Estimated by a model fitted to DFT

1. tetragonal Nb3Si2(100) on top of tetragonal Sn(100): ML-r2SCAN+rVV10 work of separation per unit area 2.44 J m-2
2. orthorhombic Zn2SnO4(100) [spinel (110)] on top of cubic GaSb(110): ML-r2SCAN+rVV10 work of separation per unit area 1.28 J m-2